Estimated by a model fitted to DFT

Task: estimate the ML-r2SCAN+rVV10 result for R-3m RbHoSe2(10-11) on P-3m1 CaMg2Bi2(0001).
Answer: work of separation 0.51 J/m²

Q: What does ML-r2SCAN+rVV10 give for P-6m2 WC(10-11) on Pnma Ni2Ge(101)?
A: The work of separation is 4.18 J/m².

Task: estimate the ML-r2SCAN+rVV10 result for a diplatinum silicide (101)/ZrPtGe (001) junction.
Answer: work of separation 3.61 J/m²

Task: estimate the ML-r2SCAN+rVV10 result for Fm-3m VN(100) on Pnma Cs2S(100) (remark: this method failed a lab check: work of separation).
Answer: work of separation 0.35 J/m²

Task: estimate the ML-r2SCAN+rVV10 result for a ZrW2 (110)/lanthanum hafnate (110) junction (remark: this method failed a lab check: work of separation).
Answer: work of separation 1.57 J/m²

Task: estimate the ML-r2SCAN+rVV10 result for a palladium (100)/orthorhombic perovskite barium titanate (010) junction (remark: this method failed a lab check: work of separation).
Answer: work of separation 1.28 J/m²

Q: What does ML-r2SCAN+rVV10 give for a vanadium nitride (100)/nickel monoboride (010) junction?
A: The work of separation is 2.68 J/m².

Q: What does ML-r2SCAN+rVV10 give for an aluminum diboride (0001)/6H silicon carbide (10-10) junction (remark: this method failed a lab check: work of separation)?
A: The work of separation is 3.6 J/m².